Within ML-r2SCAN, the molybdenum nitride MoN2 [I4_1md, #109] is found to have an estimated energy gap of 0.38 eV.
Within ML-r2SCAN, the palladium indium sulfide Pd5InS [P4/mmm, #123] is found to have an electrical resistivity at 300 K of 33.4 uOhm cm.
the Zn0.375Cd0.625Se/In0.125Al0.625Ga0.25As0.4375Sb0.5625 interface (substrate: InP(001)) was studied in ML-HSE06+SOC (remark: this method failed a lab check), where its valence-band edge of the first layer above that of the second layer equals -1.13 eV.
a Pm-3m BaNbO3(100)/I-42d CuInSe2(110) stack was studied in ML-r²SCAN+rVV10 (remark: this method failed a lab check), where its ideal work of separation (W_sep) equals 1.06 J m-2.
Pm on Ag's site in Ag2FeSnS4 [I-42m] was studied in ML-DD-RSH-CAM (remark: further charges may be stable; 4f levels left out), where its (+1/0) level relative to the valence band maximum equals 1.49 eV.
NaGaHfCl6 [P-3] was studied in ML-r²SCAN+rVV10, where its electron band mass equals 2.9 m0.
Within ML-r²SCAN+rVV10 with HSE06 band edges, P6_3/mmc Zr3Al3C5(0001) on top of Imma MgB7(001) (remark: this method failed a lab check) is found to have a Schottky barrier to the conduction band of 0.86 eV.
Within ML-r²SCAN+rVV10 with HSE06 band edges, In2O3(0001) (corundum structure) covered by Ta(110) is found to have a Schottky barrier to the conduction band of -0.74 eV.